Learned estimates of DFT results.

ML-r2SCAN+U gives Li2MnF6 in C2/m a gap to the next-higher conduction band in the same spin channel of 0.09 eV.